Surrogate-model predictions for possibly hypothetical materials (not calculations)

amorphous Si0.57La0.33Sr0.1O0.886N0.566 by ML-HSE06 (remark: a learned potential made the glass) => estimated E_gap (incl. tail states) 4.09 eV
Ni5Ga3 on Si(001), with segregated In by ML-r2SCAN => interfacial energy γ 0.54 J m⁻²
Sr2GaSbO6 in I4/m, Si on Ga's site by ML-r²SCAN with HSE06 band edges (remark: further charges may be stable) => transition level ε(+/0) measured from the VBM 3.24 eV
LuLa in Pm-3m, (211) facet by ML-r2SCAN => workfunction 2.99 eV
CaRh2Ge2 in I4/mmm, (105) facet by ML-r2SCAN => workfunction 3.57 eV
Fr2Tl3OsO6 in C2/m by ML-r2SCAN => hole effective mass mp* 1.75 mₑ
1L-PdSe2 in contact with NbC(100) by ML-r²SCAN+rVV10 with HSE06 band edges (remark: this method failed a lab check) => Schottky barrier height for electrons 0.72 eV
Hf6Sn2AsPt3 in C2/m, (10-1) surface by ML-BEEF-vdW, on RPBE's structures => H adsorption energy (BEEF-vdW) -0.55 eV
Ca4SnS5 in I4 by ML-r2SCAN => estimated E_gap 1.91 eV
Mo3Br8 in P21/c by ML-HSE06 => estimated E_gap 2.67 eV
amorphous 34.2Ta2O5–41.6GeO2–24.2MgO (mol%) by ML-r²SCAN+rVV10 (remark: a learned potential made the glass) => formation energy -2.64 eV/atom
Na2GeTeO6 in R3 by ML-r²SCAN+rVV10 (remark: without LO-TO splitting) => top zone-centre optical mode 716 1/cm
largely disordered HfPb on amorphous HfSiO4 by ML-r2SCAN (remark: a learned potential made the glass; this method failed a lab check) => WF_eff 4.02 eV
WSi2(110)/Re(0001) interface by ML-r²SCAN+rVV10 (remark: this method failed a lab check) => work of separation 5.10 J m⁻²
amorphous As43Te57 by an ML model of a learned potential => mass density 5.42 g/cm³
1L-α-In2Se3 (tetrahedral In down) in contact with TaN(100) by ML-r²SCAN+rVV10 with HSE06 band edges (remark: this method failed a lab check) => Schottky barrier height for electrons 0.15 eV
YCuSe2 in C2/m, Co on Cu's site by ML-HSE06 (remark: further charges may be stable) => transition level ε(+/0) measured from the VBM 0.69 eV
Mg2Cu/GaSb(110) interface by ML-r2SCAN => interfacial energy γ 0.32 J m⁻²
amorphous In9Te60S31 by ML-r²SCAN+rVV10 (remark: a learned potential made the glass) => formation energy -0.03 eV/atom
Cr in W at 550 K by ML-r2SCAN => ΔG_seg at grain boundaries -0.63 eV
amorphous Sn0.5Ti0.5O1.71N0.19/Ga2AsSb heterojunction by ML-r²SCAN with hybrid band edges (remark: a learned potential made the glass; this method failed a lab check) => conduction band discontinuity (insulator relative to the semiconductor) 0.68 eV
1L-BiOCl in contact with In(001) by ML-r²SCAN+rVV10 with HSE06 band edges (remark: this method failed a lab check) => Schottky barrier height for electrons -0.29 eV
Cr2FeSi2S8 in P63/mmc by ML-GW (G0W0 from HSE06) => estimated E_gap 1.65 eV
IrO2(101)/Sr(111) interface by ML-r²SCAN+rVV10 (remark: this method failed a lab check) => work of separation 3.51 J m⁻²